Approximate values: calculated results with some random noise added.

For Li on Ga's site next to N on O's site in β-Ga2O3 (C2/m), the E_bind for neutral defects (energy cost of separating the pair) expected from approximate HSE06 is about 2.01 eV.
For reference, the approximate HSE06 energy to move the dopant from the germanium interior to the Si0.5Ge0.5 interior for Sn in place of Ge or Si at the interface of Si0.5Ge0.5 on Ge(001) (1.55×10¹⁴ per cm²) (remark: the alloy is an ordered stand-in) is about -0.2 eV.
With approximate r2SCAN+rVV10, the work of separation (WoS) for the BaO-terminated BaTiO3(001)/Cr(110) interface (remark: the interface didn't stay intact; this method failed a lab check: a work of adhesion's change between two substrates) is 0.5 J/m^2.
The approximate r2SCAN number for the valence band offset ΔEv (positive if lower in GaAs) of the junction between the Al0.25Ga0.75As layer and the underlying (001)-oriented GaAs is -0.1 eV.
The entry for the Si0.5Ge0.5/Si(110) heterojunction with Sn on an interfacial Ge or Si site (incorporated dose: 1.19x10^14 at/cm2) (remark: the alloy is an ordered stand-in) records the approximate r2SCAN interfacial segregation energy (Si bulk reference) as 0.0 eV.
Density functional theory with approximate HSE06 puts the metastable E_CBM - E(0/-1) for an interstitial F atom paired with Si on the C site (F_i–Si_C) in 4H-SiC at 1.80 eV.
For the tin dopant replacing silicon at film site 7, next to 7 Ti and 3 Si atoms, in sample 2 of an amorphous Ti0.62Si0.38 contact to silicon, the change in electron Schottky barrier height expected from approximate r2SCAN (VASP, relaxed, spin orbit: False) is about 0.0 eV.
The [0 1 0] migration barrier for diffusion of interstitial Hf in Al2O3 (C2/m, θ-phase, net charge +4) (remark: The lowest form distorts the whole of the smaller supercell, so paths through it had only the larger one's lighter search; In r2SCAN a form with the displaced host atom further from the guest, or the host further rearranged, lies up to 0.3 eV below the lowest compact form), according to approximate r2SCAN, is 1.9 eV.
Evaluating the E_bind for neutral defects (energy cost of separating the pair) for a N atom occupying an O lattice site paired with a F atom occupying an O lattice site (NO–FO) in ZnO with approximate HSE06 gives 1.5 eV.
Entry for a Σ5 twist (100) grain boundary in Cu with S in hole 2 and S in hole 3 and C for its roomy atom and its tight atom taken out: approximate r2SCAN energy of segregation per defect = -0.5 eV.
